Surrogate-model predictions for possibly hypothetical materials (not first-principles results):

We ran ML-r²SCAN on Ba8Bi3AsSe2 (space group P21/m) and found that its electron m* (∥ c) is 0.274 m_e.